ML estimates for real and hypothetical materials:

ML-DFT (r2SCAN) run on SrCa6V6O22 [No. 5] finished: pressure derivative of the band gap = 9 meV/GPa
ML-DFT (r2SCAN) run on Sr2RhAu2 [No. 12] finished: Young's modulus of elasticity = 57 GPa